Values estimated by a neural network for known or invented materials (not first-principles results)

When Al₂InSc₂ (P4/mbm) is calculated with ML-r²SCAN, the elastic shear modulus is 55 GPa.
We ran ML-r2SCAN+rVV10 on Rb3Ag3As2 (P21/c) and found that its mh* is 2.27 mₑ.
When InMgKAs₂ (C2/m) is calculated with ML-r2SCAN+rVV10, the predicted band-gap energy is 0.92 eV.
We ran ML-r²SCAN on Pd₂₅Ge₉ (P3̄) and found that its elastic shear modulus is 36.4 GPa.
We ran ML-r2SCAN+rVV10 on GaGe₂VO₈ (P2/c) and found that its formation enthalpy is -2.09 eV per atom.
We ran ML-HSE06 + spin-orbit coupling on the GaAs–GaPSb (Sb content 93.75%) heterointerface, pseudomorphic on GaAs(001) (remark: this method failed a lab check) and found that its valence band offset (GaAs relative to GaP₀.₀₆₂₅Sb₀.₉₃₇₅) is -1.07 eV.
When Al₂Ba₄NaB₈O₁₈F₃ (P4₂nm) is calculated with ML-r²SCAN, the formation enthalpy is -3.04 eV per atom.
When ZrSrN₂ (R3̄m) is calculated with ML-r²SCAN, the formation enthalpy is -1.56 eV per atom.